# ML estimates for materials that may not exist

[ML-r²SCAN+rVV10 with HSE06 band edges] Ag(111)–single-layer PbI2 interface (remark: this method failed a lab check): Schottky barrier Φn = -0.25 eV
[ML-r²SCAN with HSE06 band edges] ZnRh2O4 (Fd-3m), N on O's site (remark: further charges may be stable): (0/−) thermodynamic transition level above the valence band edge = 1.62 eV
[ML-r2SCAN] SrZn2Sb2(10-13) (P-3m1): r²SCAN adsorption energy of OH = -0.51 eV
[ML-HSE06] SrP4 (P21/m), (011) surface, from the bulk band edges: VBM depth below vacuum = 4.09 eV
[ML-r²SCAN+rVV10, from the Fermi surface] Ba9Y3In15Sn7 (Cmcm): average plasma frequency = 1.58 eV
[ML-r2SCAN] Rb2Sc3SbS7 (Cm): mh = 1.65 m₀
[ML-r²SCAN+rVV10 with HSE06 band edges] Ca2N–single-layer TiS3 interface (remark: this method failed a lab check): Schottky barrier Φn = 0.13 eV
[ML-r2SCAN] NaSrCdAlS4 (Pc): incompressibility = 42.8 GPa
[ML-r²SCAN+rVV10] bilayer AgNbS4 (remark: this method failed a lab check): interlayer separation energy = 0.311 J/m^2
[ML-r²SCAN+rVV10 with HSE06 band edges] SrIn2P2(10-10) [P63/mmc] grown on Ba3As14(010) [P21/c]: ΔEv (film relative to the substrate) = 1.57 eV
[ML-r2SCAN] LiPd5Cu2 (I4/mmm), (101) surface: work function = 4.50 eV
[ML-r²SCAN with HSE06's shift] amorphous Ge30Ba18In8Te44 (remark: a learned potential made the glass; this method failed a lab check): estimated Eg (Tauc) = 0.93 eV